# Predictions of a model fitted to DFT for real and hypothetical materials (not first-principles results)

When monoclinic RhIrSb₆ (space group C2/m, No. 12) is calculated with ML-DFT (r2SCAN), the bulk modulus is 101 GPa.